ML estimates for materials that may not exist (not calculations):

the Ce(111)–LaAlO₃(112̄0) interface was studied in ML-r²SCAN+rVV10 (remark: this method failed a lab check), where its work of separation equals 1.74 J/m².
RbZrF₅ (P2₁/c) was studied in ML-PBE0, where its predicted band gap equals 9.24 eV.
crystalline Pt3Au on amorphous HfO2 with 2 O/nm² between them was studied in ML-r2SCAN (remark: a learned potential made the glass), where its unrelaxed work of separation equals 1.78 J/m².
Within ML-r2SCAN, Pt₅InGe(112) surface (P4/mmm) is found to have a work function of 5.11 eV.
F_Se in Pb₃Se₄ (C2) (in the growth limit that most favours this defect) was studied in ML-r²SCAN with HSE06 band edges (remark: further charges may be stable), where its formation energy with Fermi level in mid gap equals 0.55 eV.
AuOF (P2₁) was studied in ML-r2SCAN, where its hole mass equals 3.6 m_e.
Neutral V_Ag in chalcopyrite silver indium ditelluride (μ_Ag at the Ag-rich limit) was studied in ML-r2SCAN, where its formation energy equals 0.46 eV.
Within ML-r2SCAN, a neutral O vacancy in Ra2ScNpO6 (Fm-3m) (O-rich) is found to have a formation energy of 5.37 eV.
Within ML-r2SCAN, a La/c-BN(001) Schottky contact is found to have an interface energy of 1.87 J/m².
Ca₃MgGe₈ (R3m) was studied in ML-r2SCAN, where its plasma frequency equals 2.70 eV.
Sn(BF₄)F (Cc) was studied in ML-r²SCAN+rVV10, where its bulk modulus equals 19.6 GPa.
Within ML-r²SCAN with HSE06's shift, amorphous Sn73Si16Ag11 oxide (remark: a learned potential made the glass; this method failed a lab check) is found to have a predicted Tauc gap of 2.42 eV.